Properties predicted by machine learning for possibly hypothetical materials:

When Ca₂La₃H₁₁S(2 1 2) [No. 2] is calculated with ML-r²SCAN, the valence band maximum below the vacuum level is 5.16 eV.
When ordered Al₀.₅Ga₀.₅As(0 0 1) [No. 26] is calculated with ML-r2SCAN+rVV10, the valence band maximum below the vacuum level is 5.42 eV.
When BiRhSe(0 0 1) [No. 61] is calculated with ML-r2SCAN+rVV10, the valence band maximum below the vacuum level is 5.06 eV.
When the (010) surface of Cs6Ag3Ta2SbTe12 [C2/c] is calculated with ML-r2SCAN+rVV10, the valence band maximum below the vacuum level is 4.07 eV.